Machine-learning estimates, not calculations

At the ML-predicted r2SCAN+rVV10 level, Ta2Si (101) deposited on V3Sb (100) shows a work of separation of 4.5 J/m².

At the ML-predicted r2SCAN+rVV10 level, Ru2Si (010) deposited on Ti (10-11) shows a work of separation of 5.3 J/m².

At the ML-predicted r2SCAN+rVV10 level, ScPd3 (110) deposited on CuInO2 (11-20) (remark: this method failed a lab check: work of separation) shows a work of separation of 2.9 J/m².

According to ML-predicted r2SCAN+rVV10, TiSi (001) deposited on CuGaS2 (101) (remark: this method failed a lab check: work of separation) has a work of separation of 1.3 J/m².

According to ML-predicted r2SCAN+rVV10, Pt (111) deposited on PbS (100) (remark: this method failed a lab check: work of separation) has a work of separation of 1.8 J/m².

At the ML-predicted r2SCAN+rVV10 level, RuSb2 (110) deposited on Rb2CaH4 (001) shows a work of separation of 0.5 J/m².

At the ML-predicted r2SCAN+rVV10 level, Sr3Ti2O7 (001) deposited on Ca3BN3 (110) shows a work of separation of 0.7 J/m².

At the ML-predicted r2SCAN+rVV10 level, HfGe2 (001) deposited on PdGe (011) shows a work of separation of 1.8 J/m².

According to ML-predicted r2SCAN+rVV10, LaSn3 (111) deposited on YOF (0001) (remark: this method failed a lab check: work of separation) has a work of separation of 0.5 J/m².

According to ML-predicted r2SCAN+rVV10, Fe (110) deposited on In (110) has a work of separation of 2.4 J/m².

According to ML-predicted r2SCAN+rVV10, Pmmn Cu3Sn(100) on R-3m B13C2(0001) has a work of separation of 2.9 J/m².

According to ML-predicted r2SCAN+rVV10, RbNdO2 (0001) deposited on LaCuO2 (11-20) has a work of separation of 0.4 J/m².

At the ML-predicted r2SCAN+rVV10 level, CuTe (001) deposited on TiAl3 (101) shows a work of separation of 1.2 J/m².

According to ML-predicted r2SCAN+rVV10, Lu2Ti2O7 (110) deposited on polar orthorhombic ZrO2 (110) has a work of separation of 2.1 J/m².

According to ML-predicted r2SCAN+rVV10, TiSb2 (112) deposited on BaSiO3 (001) (remark: this method failed a lab check: work of separation) has a work of separation of 1.2 J/m².

At the ML-predicted r2SCAN+rVV10 level, the C-terminated Ti3AlC (111)–Ce (111) interface (remark: this method has passed no lab check, and failed one on pairs that react) shows a work of separation of 3.5 J/m².

At the ML-predicted r2SCAN+rVV10 level, hexagonal NbN (10-11) deposited on PrB6 (111) shows a work of separation of 2.7 J/m².

At the ML-predicted r2SCAN+rVV10 level, I41md NbP(001) on F-43m CuI(110) (remark: this method failed a lab check: work of separation) shows a work of separation of 1.9 J/m².

At the ML-predicted r2SCAN+rVV10 level, I4/mmm Ca4Sb2O(001) on Cmcm SnSe(010) shows a work of separation of 0.6 J/m².

At the ML-predicted r2SCAN+rVV10 level, P6/mmm NdGa2(10-12) on I4/mcm Zr2Ni(101) shows a work of separation of 2.9 J/m².

At the ML-predicted r2SCAN+rVV10 level, TiH2 (112) deposited on Cu3Al (100) shows a work of separation of 2.2 J/m².

According to ML-predicted r2SCAN+rVV10, P63/mcm Zr5Si3(10-10) on P-43m Cu3NbSe4(110) (remark: this method failed a lab check: work of separation) has a work of separation of 2.3 J/m².

At the ML-predicted r2SCAN+rVV10 level, ZrIr3 (111) deposited on CoSi2 (111) shows a work of separation of 4.2 J/m².

At the ML-predicted r2SCAN+rVV10 level, Ba3SnO (100) deposited on Gd2BiO2 (001) shows a work of separation of 1.8 J/m².